Q: What does ML-RPBE give for the (100) surface of monoclinic YCdFe₂SbTe₇ (space group Cc, no. 9)?
A: The ΔE_N (RPBE) is 1.5 eV.

Q: What does ML-r2SCAN+rVV10 give for monoclinic Mo₄NBi₅ (space group C2/m, no. 12)?
A: The K_0 is 46 GPa.

Task: estimate the ML-RPBE result for the (010) surface of Y2Ni2O5 (space group P21).
Answer: ΔE_O (RPBE) 1.7 eV

Task: estimate the ML-r2SCAN result for tetragonal HfZrTi₁₅In₆N₁₁ (space group I4/mmm, no. 139).
Answer: shear modulus G 88 GPa

Task: estimate the ML-r2SCAN+U result for monoclinic barium zirconium vanadium oxide (Ba₄ZrV₃O₁₂) (space group C2, no. 5).
Answer: K_0 139 GPa

Q: What does an ML model of a dielectric-dependent hybrid+SOC give for the LaAl₀.₇₅Sc₀.₂₅O₃/NaTa₀.₅Sb₀.₅O₃ interface on a (001) SrTiO₃ substrate (remark: this method failed a lab check)?
A: The hole barrier from LaAl₀.₇₅Sc₀.₂₅O₃ into NaTa₀.₅Sb₀.₅O₃ is 0.5 eV.

Q: What does ML-r2SCAN give for TiZn₃ on a GaSb(001) substrate?
A: The interfacial energy σ is 0.7 J m-2.

Q: What does ML-r2SCAN+rVV10 give for the (104) surface of tetragonal titanium aluminum vanadium telluride (Ti₁₁Al₂V₂Te₇) (space group P4/mmm, no. 123)?
A: The E_surf is 1.0 J m-2.